Within ML-r²SCAN+rVV10, Ca3Ho3SiAg3Te11 (space group P21/m) is found to have a formation enthalpy of -1.2 eV atom⁻¹.